Estimates for ideal, clean interfaces

## Zr (0001) covered by Ru (0001)
ML-r2SCAN+rVV10 results
work of separation: 5.22 J/m²

## BaAg2 (011) covered by Ti2AlN (0001)
ML-r2SCAN+rVV10 results
work of separation: 2.23 J/m²

## AgTaF6 (001) covered by MoB (001)
ML-r2SCAN+rVV10 results
remark: this method failed a lab check: work of separation
work of separation: 0.98 J/m²

## R-3m Ba2NF(01-12) on Fd-3m Si(111)
ML-r2SCAN+rVV10 results
work of separation: 0.96 J/m²

## Fe3O4 (110) covered by Ta (110)
ML-r2SCAN+rVV10 results
work of separation: 3.66 J/m²

## AgCl (100) covered by Mo2N (001)
ML-r2SCAN+rVV10 results
remark: this method failed a lab check: work of separation
work of separation: 1.64 J/m²

## Cu2CdSiTe4 (001) covered by CoGa (110)
ML-r2SCAN+rVV10 results
remark: this method failed a lab check: work of separation
work of separation: 0.98 J/m²

## Pm-3m TlCl(100) on Fm-3m CeO2(110)
ML-r2SCAN+rVV10 results
work of separation: 0.53 J/m²

## tetragonal YSi2 (001) covered by NbIr3 (111)
ML-r2SCAN+rVV10 results
work of separation: 4 J/m²

## BiAlO3 (11-20) covered by SiGe (110)
ML-r2SCAN+rVV10 results
work of separation: 2.35 J/m²

## MoP2 (021) covered by HfSiS (001)
ML-r2SCAN+rVV10 results
work of separation: 0.51 J/m²

## BaPdS2 (010) covered by Ru2B3 (10-12)
ML-r2SCAN+rVV10 results
remark: this method failed a lab check: work of separation
work of separation: 1.62 J/m²

## CoAl (111) covered by YGe (111)
ML-r2SCAN+rVV10 results
work of separation: 3.3 J/m²

## Bi2SiO5 (100) covered by SrRuO3 (010)
ML-r2SCAN+rVV10 results
remark: this method failed a lab check: work of separation
work of separation: 2.11 J/m²

## monoclinic Ga2O3 (100) covered by LaZn (100)
ML-r2SCAN+rVV10 results
remark: this method failed a lab check: work of separation
work of separation: 1.67 J/m²

## InGaAs2 (001) [zincblende (100)] covered by ZnTe (110)
ML-r2SCAN+rVV10 results
work of separation: 0.49 J/m²